Calculated results with some random noise added

* polar orthorhombic HfO2, 1NN complex of a single Si atom replacing Hf with the V_O defect: approximate HSE06 complex binding energy, Si_Hf(-2) + v_O(-2) → Si_Hf–v_O(-4) 1.64 eV